Machine-learning estimates, not calculations

Task: estimate the surrogate r2SCAN+rVV10 result for hexagonal LiPd(101̄0) deposited on stannite Cu₂CdGeTe₄(001) (remark: this method failed a lab check: work of separation).
Answer: interface separation energy 1.6 J/m^2

Q: What does surrogate r2SCAN+rVV10 give for Fd-3m HfW2(110) on I41/amd TiO2(101) (remark: this method failed a lab check: work of separation)?
A: The interface separation energy is 2.37 J/m^2.

Task: estimate the surrogate r2SCAN+rVV10 result for B2 HoRh(110) deposited on hexagonal BaNiO₃(112̄0) (remark: this method failed a lab check: work of separation).
Answer: interface separation energy 3.96 J/m^2

Q: What does surrogate r2SCAN+rVV10 give for fcc Pd(100) deposited on cubic SnF₃(100) (remark: this method failed a lab check: work of separation)?
A: The interface separation energy is 0.63 J/m^2.

Q: What does surrogate r2SCAN+rVV10 give for I4/mmm Hf3Te2(001) on Pnma Sb2S3(100) (remark: this method failed a lab check: work of separation)?
A: The interface separation energy is 0.27 J/m^2.

Task: estimate the surrogate r2SCAN+rVV10 result for I4mm BaSrTi2O6(100) [perovskite (110)] on P63mc GaN(11-20).
Answer: interface separation energy 1.19 J/m^2

Q: What does surrogate r2SCAN+rVV10 give for SnSe(100) (Pnma) deposited on hexagonal CdS(101̄0)?
A: The interface separation energy is 0.45 J/m^2.

Task: estimate the surrogate r2SCAN+rVV10 result for cubic ZrN(100) deposited on hexagonal Hf(101̄1).
Answer: interface separation energy 3.2 J/m^2

Q: What does surrogate r2SCAN+rVV10 give for the Ba(110)–LaInO₃(010) interface (remark: this method failed a lab check: a work of adhesion's change between two substrates)?
A: The work of interfacial separation per unit area is 3.02 J/m^2.

Task: estimate the surrogate r2SCAN+rVV10 result for tetragonal Co₂B(110) deposited on tetragonal ZrO₂(101) (remark: this method failed a lab check: work of separation).
Answer: interface separation energy 2 J/m^2

Q: What does surrogate r2SCAN+rVV10 give for P63/mcm Zr5Si3(0001) on P63/mmc Nd(0001)?
A: The interface separation energy is 2.56 J/m^2.

Q: What does surrogate r2SCAN+rVV10 give for zircon-type TaBO₄(110) deposited on orthorhombic Sr₂Si(100)?
A: The interface separation energy is 0.95 J/m^2.